Compound; Theory; Remark; Barrier height for holes going from the film to the substrate [eV]
tetragonal KN3(001) on cubic ZnO(110), coincidence cell 2; ML-r2SCAN+rVV10 with HSE06 band edges; -; -0.05
monoclinic Ba2Bi2O5(100) on cubic ZnAl2O4(100); ML-r2SCAN+rVV10 with HSE06 band edges; -; 1.92
rhombohedral Th3N4(01-15) on monoclinic Zn2V2O7(021); ML-r2SCAN+rVV10 with HSE06 band edges; -; 2.65
trigonal SrMg2N2(0001) on rhombohedral RbLuO2(10-14); ML-r2SCAN+rVV10 with HSE06 band edges; -; 2.33
orthorhombic Bi2Al4O9(100) on cubic Ca3SnO(110); ML-r2SCAN+rVV10 with HSE06 band edges; -; -3.67
cubic SiC2N4(100) on cubic CoAl2O4(100); ML-r2SCAN+rVV10 with HSE06 band edges; -; -0.39
rhombohedral B6As(10-11) on cubic Cs2TeCl6(111), coincidence cell 2; ML-r2SCAN+rVV10 with HSE06 band edges; -; 0.39
monoclinic V2O5(001) on rhombohedral KErTe2(0001), coincidence cell 2; ML-r2SCAN+rVV10 with HSE06 band edges; 4f levels left out; -2.62
F-43m GaAs(111)A on P63mc CdSe(10-10); ML-r2SCAN+rVV10 with HSE06 band edges; -; 0.91
tetragonal AlInP2(001) [zincblende (100)] on rhombohedral InGaZnO4(11-20); ML-r2SCAN+rVV10 with HSE06 band edges; -; 1.78
tetragonal ZnAl2Se4(001) on tetragonal BaTiO3(100); ML-r2SCAN+rVV10 with HSE06 band edges; -; 1.84
GaSe(0001) (P-6m2) on cubic VFeSb(110), coincidence cell 2; ML-r2SCAN+rVV10 with HSE06 band edges; -; -0.53